Learned estimates of DFT results for materials that may not exist

* K2N2O5S (No. 62): ML-HSEsol energy of formation -1.14 eV per atom
* Ni3Ge/BeTe (110) interface: ML-r²SCAN with HSE06 band edges (remark: this method failed a lab check) electron barrier 1.66 eV
* ZnSe1−xTex (x = 0.5625)/InAs heterostructure on a (110) Al0.875Ga0.125Sb substrate: ML-HSE06 with spin–orbit coupling (remark: this method failed a lab check) electron barrier from the first layer into the second -0.95 eV
* Hf5IrRu4 (No. 123), point defect V_Hf⁰, Hf-rich regime: ML-DFT-r2SCAN defect formation energy 3.02 eV
* AsCd3I3 (No. 160): ML-r²SCAN+rVV10 bulk modulus 23.2 GPa
* amorphous silicon aluminum scandium oxynitride (Si0.76Al0.14Sc0.1O1.637N0.162): ML-DFT-r2SCAN (remark: a learned potential made the glass) formation energy -2.80 eV/atom
* BaFSe (No. 12): ML-r²SCAN and r²SCAN+rVV10 static permittivity 9.5
* amorphous Ti0.74Y0.26O1.87: ML-r²SCAN+rVV10 (remark: a learned potential made the glass) formation energy -3.49 eV/atom
* ZrMn4Ni3P3 (P63/mmc): ML-r²SCAN, quasi-harmonic to first order mean linear thermal expansion at 300 K by r2SCAN 12.5 10⁻⁶/K
* amorphous Hf0.53Mg0.26Zr0.21O1.74: ML-r²SCAN+rVV10 (remark: a learned potential made the glass) density 7.41 g/cm³
* Au5Be2SrTi3 (No. 74): ML-DFT-r2SCAN bulk modulus 112 GPa
* BaSi6/AlGaN2 (10-10) interface: ML-DFT-r2SCAN interface energy 0.33 J/m²
* Fd-3m LaRh2(111) on Cmmm BiTi8O7(010): ML-r²SCAN+rVV10 (remark: this method failed a lab check) work of separation 2.37 J/m²
* (0001)-oriented Ag14S16Se2Ti7 surface (No. 166): ML-DFT-r2SCAN surface energy 0.42 J/m²
* Ga3OsY4 (No. 123): ML-DFT-r2SCAN shear modulus 41.1 GPa
* AgCo2 (No. 12): ML-DFT-r2SCAN estimated band gap 0.00 eV